The (210) face of GaEuN in No. 129 was studied in ML-r²SCAN, where its surface energy equals 0.84 J/m².
FrMgF3 in Cmce was studied in ML-HSE, where its electronic permittivity equals 2.29.
The (20-21) face of YbAu in No. 194 was studied in ML-r²SCAN, where its work function equals 3.15 eV.
Vac_Ca migration in Pd3Ca3Ge in No. 63 (path: the easiest) was studied in ML-r2SCAN on a learned potential's paths, where its migration barrier equals 0.54 eV.
ScMgTmCS2 in No. 156 was studied in ML-r²SCAN (remark: without LO-TO splitting), where its top optical phonon equals 550 cm⁻¹.
AlCd2LiS4 in No. 31 was studied in ML-HSE06+D3, where its predicted band gap equals 3.45 eV.
Within ML-r2SCAN+rVV10, amorphous Si79Ca21 oxynitride with 58% N (remark: a learned potential made the glass) is found to have a density of 2.85 g/cm³.
the AuIn2–3C-SiC (001) interface was studied in ML-r²SCAN, where its interface energy equals 1.69 J/m².